ML estimates for real and hypothetical materials (not calculations)

SrBiO2Cl in P21/m | ML-DFT (r2SCAN) | C12: 26 GPa
ScFe2Al2C in I4/mmm | ML-DFT (r2SCAN) | C12: 79 GPa
SrMg5F2 in Immm | ML-DFT (r2SCAN) | C12: 27 GPa
ZrGePdPt3 in F-43m | ML-DFT (r2SCAN) | C12: 170 GPa
SrIrSiO5 in P-1 | ML-DFT (r2SCAN) | C12: 84 GPa
Ta2AlGe3 in Amm2 | ML-DFT (r2SCAN) | C12: 111 GPa
SrPd2Zn in R-3m | ML-DFT (r2SCAN) | C12: 56 GPa
KCdB3O6 in C2/c | ML-DFT (r2SCAN) | C12: 34 GPa
Sc5Co2Si6Ru2 in I4132 | ML-DFT (r2SCAN) | C12: 94 GPa
Ba2AgSn2 in C2/c | ML-DFT (r2SCAN) | C12: 23 GPa
YPtAl3 in Pnma | ML-DFT (r2SCAN) | C12: 68 GPa
Ta2Ga2CoIr3 in Pmmm | ML-DFT (r2SCAN) | C12: 200 GPa
Pd8Ga2Sb in C2/m | ML-DFT (r2SCAN) | C12: 137 GPa
Sc6NiMo5 in Immm | ML-DFT (r2SCAN) | C12: 93 GPa
YIr2In8 in Pbam | ML-DFT (r2SCAN) | C12: 58 GPa
YNb2Co9 in R-3m | ML-DFT (r2SCAN) | C12: 147 GPa